Surrogate-model predictions

crystal & space group & case & method & migration barrier [eV] \\
\hline
4H-SiC & P6₃mc, No. 186 & C-vacancy-assisted migration of C-site vanadium, -2 charge state & ML-estimated HSE06 & 3.93 \\